Surrogate-model predictions

zinc-blende gallium(III) phosphide, diffusion of the W_Ga-Vac_Ga complex, q=-2 | ML-HSE06 | migration barrier 2.52 eV
rock-salt zirconium mononitride, diffusion of the In_N-Vac_N complex | ML-estimated r²SCAN | migration barrier 3.94 eV
diamond cubic elemental silicon (space group Fd-3m, no. 227), defect pair of Cu at an interstitial site and a substitutional As atom | estimated HSE06 | association energy (EF at the VBM, positive if bound) -0.42 eV
bixbyite In2O3 (space group Ia-3), Zn on In's site next to a vacancy of O | ML-HSE06 | association energy (Fermi level at the host's own trapped hole's level, positive if bound) 0.36 eV
4H-carborundum, diffusion of interstitial Ti, q=+4 | surrogate r²SCAN | migration barrier 2.54 eV
ZrSiO4 (space group I41/amd), Nb on Si's site next to Zn on Zr's site | ML-predicted HSE06 | association energy ((Nb_Si–Zn_Zr) (q = +1) from Nb_Si (q = +1) + Zn_Zr (q = 0), positive if bound) 0.53 eV
hafnium dioxide (space group Pca21, no. 29), defect pair of H at an interstitial site and a substitutional Ti impurity at the Hf site | estimated HSE06 (remark: shallow levels aren't counted) | E(2+/1+) - E_VBM 0.44 eV
α-aluminium oxide, defect pair of Cu at an interstitial site and a vacant O site | ML-predicted HSE06 | association energy ((Vac_O–Cu_i) (q = -3) from Vac_O (q = -2) + Cu_i (q = -1), positive if bound) 2.46 eV
TiSi2 (space group Fddd), Se migration by the vacancy mechanism, C54, on Si's site, paired with a vacancy of Si | ML-estimated r²SCAN | migration barrier 0.97 eV
α-quartz germanium oxide, diffusion of interstitial C, q=-2 | surrogate HSE06 | migration barrier 1.93 eV
beta-gallia (space group C2/m, no. 12), defect pair of Na at an interstitial site and a substitutional Hf impurity at the Ga site | estimated HSE06 | association energy ((Hf_Ga–Na_i) (q = +2) from Hf_Ga (q = +1) + Na_i (q = +1), positive if bound) -0.34 eV
2H-molybdenum(IV) sulfide, defect pair of Be at an interstitial site and a substitutional Sn impurity at the Mo site | ML-predicted HSE06 | association energy (neutral pair from neutral constituents, positive if bound) 3.29 eV
cuprite dicopper oxide, diffusion of interstitial Sc, q=+1 | surrogate r²SCAN | migration barrier 0.37 eV
α-quartz silicon dioxide (space group P3221, no. 154), defect pair of C at an interstitial site and a substitutional Mg impurity at the Si site | ML-predicted HSE06 (remark: shallow levels aren't counted) | E(2+/1+) - E_VBM 0.99 eV
Si2N2O (space group Cmc21), Mo migration by the interstitial mechanism, orthorhombic, charge +1 | ML-estimated r²SCAN | migration barrier 0.52 eV
ceria (cerium(IV) oxide), defect pair of a substitutional B impurity at the Ce site and a substitutional Al impurity at the Ce site | surrogate HSE06 | association energy ((Al_Ce–B_Ce) (q = +3) from Al_Ce (q = +2) + B_Ce (q = +1), positive if bound) 0.95 eV